These calculated values have been blurred a little, so none is exact

{"formula": "4H-SiC", "sg": "P63mc", "case": "complex of substitutional O on the C sublattice and interstitial F", "xc": "approximate HSE06", "binding energy (Fermi level at the conduction band's bottom) [eV]": 1.93}
{"formula": "wurtzite AlN", "case": "nearest-neighbor pair of substitutional Zr on the Al sublattice and Ca at an Al site", "xc": "approximate HSE06", "binding energy (positive if they attract) (between neutral defects) [eV]": 3.65}
{"formula": "alpha-Al2O3", "sg": "R-3c", "case": "Cl occupying one O site and La occupying one Al site on neighbouring sites", "xc": "approximate HSE06", "+2/+1 level, VBM-referenced [eV]": 0.83}
{"formula": "polar orthorhombic HfO2", "case": "C_O-H_i complex", "xc": "approximate HSE06", "remark": "C_O–H_i(+5) may not be converged", "+5/+3 thermodynamic level (from VBM) [eV]": 1.94}